Machine-learning estimates, not calculations

α-Al₂O₃, Li replacing Al adjacent to Li replacing Al by ML-predicted HSE06 → pair binding energy for Li_{Al}′′ + Li_{Al}′′ ⇌ (Li_{Al}–Li_{Al})′′′′ (positive = bound) -1.89 eV
alpha-SnO, Cd replacing Sn adjacent to C in an interstitial position by ML-HSE06 → pair binding energy for Cd_{Sn}′′ + Cᵢ•• ⇌ (Cd_{Sn}–Cᵢ)× (positive = bound) 1.72 eV
monoclinic HfO₂, Si replacing O adjacent to Sr replacing Hf by ML-estimated HSE06 → pair binding energy for Si_{O}′′ + Sr_{Hf}′′ ⇌ (Si_{O}–Sr_{Hf})′′′′ (positive = bound) -0.85 eV
β-Ga₂O₃, Al replacing Ga adjacent to Fe replacing Ga by estimated HSE06 → pair binding energy for neutral pair from neutral constituents (positive = bound) 0 eV
Ge-I, substitutional Sn dopant adjacent to Co in an interstitial position by estimated HSE06 → pair binding energy for Fermi energy at the valence band edge (positive = bound) -0.02 eV
monoclinic ZrO₂, C replacing O adjacent to Mn replacing Zr by surrogate HSE06 → pair binding energy for C_{O}•••••• + Mn_{Zr}′′ ⇌ (C_{O}–Mn_{Zr})•••• (positive = bound) 3.7 eV
α-quartz SiO₂, As replacing Si adjacent to K in an interstitial position by ML-predicted HSE06 → pair binding energy for As_{Si}′ + Kᵢ′ ⇌ (As_{Si}–Kᵢ)′′ (positive = bound) 0.68 eV
cubic BAs (space group F4̄3m), Ga replacing As adjacent to Li replacing B by ML-predicted HSE06 → pair binding energy for Ga_{As}× + Li_{B}× ⇌ (Ga_{As}–Li_{B})× (positive = bound) 1.24 eV
zinc-blende GaAs, Se replacing As adjacent to Si replacing As by ML-HSE06 → pair binding energy for neutral pair from neutral constituents (positive = bound) 1.63 eV
wurtzite AlN, Li replacing Al adjacent to Se replacing N by ML-predicted HSE06 → pair binding energy for neutral pair from neutral constituents (positive = bound) 5.91 eV
beta-Si₃N₄, Hf replacing Si adjacent to Cr in an interstitial position by ML-estimated HSE06 → pair binding energy for Hf_{Si}′′ + Crᵢ× ⇌ (Hf_{Si}–Crᵢ)′′ (positive = bound) 1.39 eV
cubic Y₂O₃, C replacing Y adjacent to F in an interstitial position by ML-predicted HSE06 → pair binding energy for C_{Y}′′′ + Fᵢ′ ⇌ (C_{Y}–Fᵢ)′′′′ (positive = bound) -0.29 eV
wurtzite GaN (space group P6₃mc), Cd replacing Ga adjacent to a N interstitial by estimated HSE06 → pair binding energy for Cd_{Ga}′ + Nᵢ× ⇌ (Cd_{Ga}–Nᵢ)′ (positive = bound) 0.18 eV
4H-SiC, As replacing Si adjacent to Co in an interstitial position by surrogate HSE06 → pair binding energy for As_{Si}• + Coᵢ• ⇌ (As_{Si}–Coᵢ)•• (positive = bound) -0.56 eV
ordered Hf₀.₅Zr₀.₅O₂ (space group Pc), vacancy on the Hf sublattice adjacent to an O interstitial, ordered alloy structure by ML-predicted HSE06 → pair binding energy for V_{Hf}× + Oᵢ•• ⇌ (V_{Hf}–Oᵢ)•• (positive = bound) 2.41 eV
CuAu-I ordered InGaAs2 (space group P-4m2), Ba on Ga's site next to S on As's site, an ordered alloy by estimated HSE06 → pair binding energy for Fermi energy at mid-gap (positive = bound) 0.83 eV